Properties predicted by machine learning (not simulated directly):

The (100) facet of monoclinic GaP₃O₉ (C2/c) was studied in ML-RPBE, where its H adsorption energy (RPBE) equals 0.30 eV.

A neutral Al vacancy in monoclinic RaAl₂ZnIn₂Se₈ (C2) (Al-rich conditions) was studied in ML-r2SCAN+rVV10, where its defect formation energy equals 4.65 eV.

amorphous SiO2/HfO2 with an oxide layer of 75% Ta and 25% Gd was studied in ML-r2SCAN (remark: a learned potential made the glass; this method failed a lab check; the HfO2 is largely crystalline), where its Vt shift equals -0.173 V.

The (211) facet of orthorhombic Hf₄Zn₃Fe₈ (Ima2) was studied in ML-RPBE, where its H adsorption energy (RPBE) equals -0.79 eV.

Within an ML model of a dielectric-dependent hybrid with spin–orbit coupling, the PbSnO₃–CaHf₀.₇₅Ge₀.₂₅O₃ heterointerface, coherently strained to (001)-oriented BiAlO₃ (remark: this method failed a lab check) is found to have a conduction-band offset (CaHf₀.₇₅Ge₀.₂₅O₃ minus PbSnO₃) of 2.53 eV.

amorphous Si87P13 oxide was studied in ML-r2SCAN with HSE06's shift (remark: a learned potential made the glass; this method failed a lab check), where its estimated Tauc band gap equals 7.93 eV.

orthorhombic YSi₃ (Cmcm) was studied in ML-r2SCAN, where its B0 equals 90 GPa.

Within ML-r2SCAN, La2Bi12B2Sb2S27 (P-1) is found to have a r2SCAN-calculated ε_inf of 9.3.

Within ML-r2SCAN+rVV10, amorphous Ba66S34 oxide (remark: a learned potential made the glass) is found to have a density ρ of 4.88 g/cm3.

the Mo(110)/NiSi₂(110) (fluorite structure) interface was studied in ML-r2SCAN+rVV10 (remark: this method failed a lab check), where its separation work equals 4.24 J m⁻².

Within ML-HSE06, monoclinic CaNi₃(P₂O₇)₂ (Cm) is found to have an estimated VBM–CBM gap of 5.43 eV.

the Al₀.₀₆₂₅Ga₀.₉₃₇₅Sb–Al₀.₆₂₅Ga₀.₃₇₅As₀.₅₆₂₅P₀.₄₃₇₅ heterointerface, coherently strained to (110)-oriented Ge was studied in ML-HSE06 with spin–orbit coupling (remark: this method failed a lab check), where its conduction-band offset (Al₀.₆₂₅Ga₀.₃₇₅As₀.₅₆₂₅P₀.₄₃₇₅ minus Al₀.₀₆₂₅Ga₀.₉₃₇₅Sb) equals 0.28 eV.

Within ML-HSE06 with spin–orbit coupling, ZnSe/Al0.9375Ga0.0625As on GaAs(001) (remark: this method failed a lab check) is found to have a valence-band offset (ZnSe minus Al₀.₉₃₇₅Ga₀.₀₆₂₅As) of -0.48 eV.

Within ML-HSE06 with spin–orbit coupling, the Zn₀.₁₈₇₅Cd₀.₈₁₂₅Se–InAs heterointerface, coherently strained to (001)-oriented GaSb (remark: this method failed a lab check) is found to have a conduction-band offset (InAs minus Zn₀.₁₈₇₅Cd₀.₈₁₂₅Se) of -0.39 eV.

Within ML-r2SCAN, a dilute Ni solute in cubic Ga (Fm-3m) is found to have a solution enthalpy referenced to the pure solute element of -0.33 eV.

The (100) facet of monoclinic AuSn₃P (P2₁/m) was studied in ML-RPBE, where its Cl adsorption energy (RPBE) equals -0.54 eV.

Within ML-r2SCAN+rVV10, from the Fermi surface, LaYNbHSe3 (P4/nmm) is found to have a ⟨ħω_p⟩ of 2.85 eV.

tetragonal Ba₁₆SnGe₃N₁₆ (P4/mnc) was studied in ML-r2SCAN, where its hole effective mass mp* equals 1.98 mₑ.

monoclinic LiLaP₄O₁₂ (C2/c) was studied in ML-r2SCAN, where its total (electronic + ionic) dielectric constant equals 6.39.

Within ML-r2SCAN, a neutral C vacancy in trigonal SrLaGeC₂ (P-3m1) (C-rich conditions) is found to have a defect formation energy of 1.56 eV.

A Li self-interstitial in orthorhombic Li₃AuS₂ (Ibam) was studied in ML-r2SCAN+rVV10 with HSE06 band edges (remark: further charges may be stable), where its (0/+) thermodynamic transition level above the valence band edge equals 2.54 eV.

Within ML-r2SCAN, La3Ni4Zn7 (C2/m) is found to have a shear modulus of elasticity of 24.9 GPa.

Within ML-r2SCAN, the (110) facet of orthorhombic Ni₃(AsO₄)₂ is found to have an ionisation energy of 7.02 eV.

Within ML-r2SCAN+rVV10 with HSE06 band edges, interstitial H in InSe (C2/m) (in the growth that favours it most) (remark: further charges may be stable) is found to have a defect formation energy E^f for a mid-gap Fermi level of 1.51 eV.

Within ML-r2SCAN+rVV10, orthorhombic Li₂AgAs (Cmcm) (temperature: 300 K) is found to have an isotope-pure lattice thermal conductivity (LTC) of 2.32 W/mK.

Within ML-r2SCAN, GdAsO4 (I41/amd) (remark: without LO-TO splitting) is found to have a highest optical phonon frequency at Γ of 888 cm⁻¹.

Within ML-r2SCAN+rVV10, amorphous Co78H17C5 at 2.381 g/cm³ (remark: a learned potential made the glass) is found to have a per-atom formation energy of 0.31 eV atom⁻¹.

Sb on the Te site in monoclinic SiGa₂Te₃ (C2/m) was studied in ML-r2SCAN+rVV10 with HSE06 band edges (remark: further charges may be stable), where its acceptor ionization energy (-/0) equals 0.18 eV.

Within ML-r2SCANh, SrTi2O5 (I212121) is found to have an electronic dielectric constant of 4.70.

Within ML-r2SCAN, the (01-11) facet of trigonal YHf₂Ru₃ (P-3m1) is found to have an E_surf of 2.38 J m⁻².

Within ML-r2SCAN with HSE06 band edges, Co on the O site in tetragonal LuVO₄ (I4₁/amd) (remark: further charges may be stable) is found to have an acceptor ionization energy (-/0) of 3.80 eV.

Zn5Co19O32 (R3m) was studied in ML-r2SCAN+U, where its shear modulus of elasticity equals 81 GPa.